{"formula": "Sn2GaLa6S14", "sg": "P3, No. 143", "xc": "ML-r²SCAN", "hole mass [m_e]": 7}
{"formula": "CuLa", "sg": "Cmcm, No. 63", "xc": "ML-r²SCAN", "intraband plasma frequency [eV]": 3.7}
{"formula": "WScLaN4", "sg": "P63cm, No. 185", "case": "nitrogen-on-scandium antisite", "xc": "ML-HSE", "remark": "further charges may be stable", "(0/−1) defect level above the top of the valence band [eV]": 1.9}
{"formula": "ScZrSb2", "sg": "P4/mmm", "case": "(103) surface", "xc": "ML-r²SCAN", "E_surf [J/m2]": 0.7}